## melt-quenched amorphous Ge₁₄Te₃₂S₅₄ (at.%)
ML-r2SCAN+rVV10 results
remark: a learned potential made the glass
dens.: 3.8 g cm⁻³

## tetragonal BaZn(O₂)₂ (space group #122)
ML-r2SCAN results
incompressibility: 73 GPa

## orthorhombic BaAgAuGa₂ (space group #44)
ML-r2SCAN results
incompressibility: 60 GPa

## ScAg/GaN(0001) Schottky contact
ML-r2SCAN results
interface energy per unit area: -0.6 J/m^2

## orthorhombic BaLaAgSePo₂ (space group #63)
ML-r2SCAN and r2SCAN+rVV10 results
clamped-ion dielectric permittivity ε(∞): 8

## a-Ta₇₀Ca₁₀Ga₁₀Au₁₀
ML-r2SCAN results
remark: a learned potential made the glass; the modulus is about 15% above a fully relaxed glass's
Young's modulus E: 101 GPa

## film of AgNb on a-HfO₂, with 7 interfacial O atoms per nm²
ML-r2SCAN results
remark: a learned potential made the glass; this method failed a lab check
effective work function (EWF): 4.7 eV

## Y6In3O2 (space group I4/mmm)
ML-HSE06 results
predicted Eg: 0.0 eV

## tetragonal RbTmHfSe₄ (space group #91)
ML-HSE06 results
remark: 4f levels left out
predicted Eg: 2.3 eV

## CuInGeSe4 (space group I-4), Nd on In's site, in the growth that favours it most
ML-r2SCAN+rVV10 with HSE06 band edges results
remark: further charges may be stable
formation energy ΔEf with the Fermi level at the center of the bandgap: 1.6 eV

## melt-quenched amorphous Zr₂₂C₆₅H₁₃ (at.%, 1.971 g/cm3)
ML-r2SCAN+rVV10 results
remark: a learned potential made the glass
ΔEf: 0.0 eV atom⁻¹

## YHgInS4 (space group Imma)
ML-r2SCAN results
remark: without LO-TO splitting
highest Γ-point phonon frequency: 340 cm⁻¹

## trigonal TiAl₄C₄ (space group #164), Al_Ti + Ti_Al antisite pair, charge: 0
ML-r2SCAN results
formation energy of a close antisite pair: 1.8 eV

## Hf21Sc3In4Sn8 (space group Cmmm)
ML-r2SCAN results
elastic shear modulus: 57 GPa

## Ca2Tc3O8 (space group C2/m), neutral O vacancy, O-rich
ML-r2SCAN results
defect formation enthalpy ΔHf: 4.4 eV

## melt-quenched amorphous HfO₂–La₂O₃–ZrO₂ (44.3 mol% HfO₂, 19.8 mol% La₂O₃, 35.9 mol% ZrO₂)
ML-r2SCAN results
remark: a learned potential made the glass
εs: 23